Estimates for ideal, clean interfaces

At the ML-estimated r2SCAN+rVV10 level, hexagonal MoC(11-20) on top of hexagonal Pt$_{2}$Ge(11-21) shows a work of separation W$_{sep}$ of 3.6 J/m2.

At the ML-estimated r2SCAN+rVV10 level, hexagonal Ti(0001) on top of rhombohedral NaHoS$_{2}$(10-11) (remark: this method failed a lab check: work of separation) shows a work of separation W$_{sep}$ of 1.82 J/m2.

According to ML-estimated r2SCAN+rVV10, SiC(110) (F-43m) on top of orthorhombic NdGaO$_{3}$(100) has a work of separation W$_{sep}$ of 3.33 J/m2.

According to ML-estimated r2SCAN+rVV10, Pnma CaSc2O4(001) on Fm-3m BaS(100) has a work of separation W$_{sep}$ of 0.74 J/m2.

According to ML-estimated r2SCAN+rVV10, trigonal Ta$_{2}$C(01-11) on top of cubic ScSe(100) has a work of separation W$_{sep}$ of 1.64 J/m2.

According to ML-estimated r2SCAN+rVV10, orthorhombic ZrPtGe(001) on top of cubic HfIr$_{3}$(100) has a work of separation W$_{sep}$ of 4.86 J/m2.

At the ML-estimated r2SCAN+rVV10 level, cubic PtIn$_{2}$(111) on top of cubic LaH$_{2}$(110) shows a work of separation W$_{sep}$ of 1.53 J/m2.

According to ML-estimated r2SCAN+rVV10, Pnma HfSi(210) on Cmcm Gd3NbO7(010) (remark: this method failed a lab check: work of separation) has a work of separation W$_{sep}$ of 1.06 J/m2.

At the ML-estimated r2SCAN+rVV10 level, hexagonal WN(10-10) on top of orthorhombic GeAsSe(001) (remark: this method failed a lab check: work of separation) shows a work of separation W$_{sep}$ of 0.4 J/m2.

At the ML-estimated r2SCAN+rVV10 level, cubic TiRu(100) on top of cubic YH$_{2}$(111) shows a work of separation W$_{sep}$ of 3.12 J/m2.

According to ML-estimated r2SCAN+rVV10, cubic ScPt$_{3}$(100) on top of orthorhombic V$_{3}$B$_{4}$(001) has a work of separation W$_{sep}$ of 4.69 J/m2.

At the ML-estimated r2SCAN+rVV10 level, hexagonal ZrB$_{2}$(10-11) on top of cubic BN(111)B (remark: this method failed a lab check: work of separation) shows a work of separation W$_{sep}$ of 3.1 J/m2.

At the ML-estimated r2SCAN+rVV10 level, the interface between Ti(0001) and Sn-terminated Zr$_{2}$SnC(0001) (remark: this method has passed no lab check, and failed one on pairs that react) shows a work of separation W$_{sep}$ of 3.66 J/m2.

According to ML-estimated r2SCAN+rVV10, hexagonal Re(0001) on top of cubic MgTe$_{2}$(110) (remark: this method failed a lab check: work of separation) has a work of separation W$_{sep}$ of 2.01 J/m2.

According to ML-estimated r2SCAN+rVV10, trigonal CaMg$_{2}$As$_{2}$(0001) on top of hexagonal ZnS(10-10) [4H polytype] has a work of separation W$_{sep}$ of 0.75 J/m2.

At the ML-estimated r2SCAN+rVV10 level, tetragonal CuAl$_{2}$(211) on top of tetragonal BaHCl(001) (remark: this method failed a lab check: work of separation) shows a work of separation W$_{sep}$ of 0.4 J/m2.

According to ML-estimated r2SCAN+rVV10, the interface between Cu$_{3}$Au(111) and La-terminated La$_{2}$SiO$_{5}$(010) (remark: this method failed a lab check: a work of adhesion's change between two substrates) has a work of separation W$_{sep}$ of 0.9 J/m2.

At the ML-estimated r2SCAN+rVV10 level, hexagonal Hf(0001) on top of cubic RuTe$_{2}$(111) (remark: this method failed a lab check: work of separation) shows a work of separation W$_{sep}$ of 2.98 J/m2.

At the ML-estimated r2SCAN+rVV10 level, tetragonal TaP(101) on top of orthorhombic Sr$_{2}$Sn(001) (remark: this method failed a lab check: work of separation) shows a work of separation W$_{sep}$ of 1.78 J/m2.

According to ML-estimated r2SCAN+rVV10, cubic Fe(110) on top of hexagonal LaGa$_{2}$(0001) has a work of separation W$_{sep}$ of 3.15 J/m2.

According to ML-estimated r2SCAN+rVV10, hexagonal ScB$_{2}$(11-20) on top of hexagonal NiSb(10-10) has a work of separation W$_{sep}$ of 2.05 J/m2.

According to ML-estimated r2SCAN+rVV10, I4/mmm VNi3(101) on C2/m TaAs2(20-1) has a work of separation W$_{sep}$ of 3.73 J/m2.

At the ML-estimated r2SCAN+rVV10 level, Cmcm ZrSi2(001) on C2/c Bi2Ti4O11(100) (remark: this method failed a lab check: work of separation) shows a work of separation W$_{sep}$ of 0.95 J/m2.

According to ML-estimated r2SCAN+rVV10, cubic LuS(100) on top of cubic MnS(100) (remark: this method failed a lab check: work of separation) has a work of separation W$_{sep}$ of 1.54 J/m2.